Surrogate-model predictions

According to ML-predicted HSE, the beryllium–lanthanum complex (Be_Al–La_Al) in α-Al2O3 (space group R-3c) (remark: shallow levels aren't counted) has an ε(+/0) − Ev of 1.2 eV.

According to ML-estimated HSE, Re on Zr's site next to W on Zr's site in monoclinic ZrO2 (space group P21/c) (remark: shallow levels aren't counted) has an ε(-/2-) − Ev of 4.84 eV.

At the estimated HSE level, the arsenic–oxygen complex (As_Hf–O_i) in polar orthorhombic HfO2 (space group Pca2_1) (remark: shallow levels aren't counted) shows an ε(3-/5-) − Ev of 5.15 eV.

At the surrogate HSE level, Co on C's site next to N on C's site in 4H-SiC (space group P63mc) (remark: shallow levels aren't counted) shows an ε(+/0) − Ev of 1.36 eV.